Rough figures, taken from calculations and perturbed at random.

Based on approximate HSE06, the (2−/0) transition level above the valence band for Al on Hf's site next to La on Hf's site in HfO2 (Pca21) (remark: the host may rearrange around Al_Hf–La_Hf(0)) is estimated at 1.9 eV.
Estimated (0/2+) transition level above the valence band for the O_N-Sn_Ga associate in wurtzite gallium mononitride (P63mc) (approximate r2SCAN): 1.79 eV.
Within approximate r2SCAN, the (−/0) acceptor level above the valence band for the Mg_Ga-V_As associate in zinc-blende gallium monoarsenide comes to 0.49 eV.
Going by approximate PBE0, the (4−/3−) transition level above the valence band for the Zn_Ga-V_In associate in InGaZnO4 (indium gallium zinc oxide) (P2/m, an ordered alloy) (remark: Zn_Ga–v_In(-4) can rearrange into a lower defect; Zn_Ga–v_In(-4) may not be converged; Zn_Ga–v_In can rearrange into a lower defect) should be about 1.81 eV.
Next is the Al_Zr-F_O associate in ordered Hf0.5Zr0.5O2 (Pc, an ordered alloy), where approximate r2SCAN puts the (0/+) donor level above the valence band at 0.00 eV.
For the P_Si-V_Si associate in beta-trisilicon tetranitride (remark: the host may rearrange around P_Si–v_Si(-2); P_Si–v_Si can rearrange into a lower defect), approximate PBE0 gives the (3−/2−) triple acceptor level above the valence band as 2.95 eV.
Q: What is the approximate HSE06 (−/0) acceptor level above the valence band for the point defect Cl_C in 4H-carborundum? A: about 2.6 eV.
Within the approximate HSE06 approximation, the (0/+) donor level above the valence band for the Al_Ga-O_i associate in InGaZnO4 (indium gallium zinc oxide) (P2/m, an ordered alloy) takes the value 1.58 eV.
As for the La_Ca-O_F associate in CaF2 (calcium difluoride) (Fm-3m) (remark: the host may rearrange around La_Ca–O_F(-2)), the (2−/0) transition level above the valence band with approximate HSE06 comes out at about 9.69 eV.
Note that the approximate r2SCAN (+/3+) transition level above the valence band for the Ge_Y-N_O associate in bixbyite yttrium sesquioxide is 0.69 eV.
